Estimates from a network trained on simulations for materials that may not exist:

Task: estimate the ML-DFT-r2SCAN result for SrCaAgF₅ (P3m1).
Answer: static dielectric constant ε_0 9.1

Task: estimate the ML-DFT-r2SCAN result for the (20-1) face of BaLa₄Si₃O₁₃ (P2₁/m).
Answer: surface formation energy 0.95 J/m2

Task: estimate the ML-DFT-r2SCAN result for Zr₂Sc₆As₃Se₄ (P4/mmm).
Answer: heat of formation -1.61 eV/atom

Q: What does ML-DFT-r2SCAN give for the (01-18) face of Nb₃C₂ (R-3m)?
A: The surface formation energy is 2.40 J/m2.

Task: estimate the ML-DFT-HSE06 result for a Nb dopant on a Hf site in HfSnO₄ (Cmmm) (remark: further charges may be stable).
Answer: (0/-) level relative to the valence band maximum 4.23 eV

Task: estimate the ML model of a dielectric-dependent hybrid + SOC result for SrZr₀.₇₅Hf₀.₂₅O₃/Ba₀.₅Ca₀.₅ZrO₃ on a (001) CaTiO₃ substrate (remark: this method failed a lab check).
Answer: hole barrier from the first layer into the second layer -0.01 eV

Task: estimate the ML-r²SCAN+rVV10 result for La₂CoSb₃ (Ibca).
Answer: predicted band gap E_g 0.00 eV

Q: What does ML-r²SCAN+rVV10 give for non-crystalline SnO₂-In₂O₃-ZrO₂ (molar ratio 88:4.7:7.3) (remark: a learned potential made the glass)?
A: The elastic modulus is 128 GPa.